Machine-learning estimates, not calculations

Hf(0001) on YB2(10−11) (aluminium diboride structure); surrogate r2SCAN+rVV10 (remark: this method has passed no lab check, and failed one on pairs that react); interfacial work of separation: 3.1 J/m^2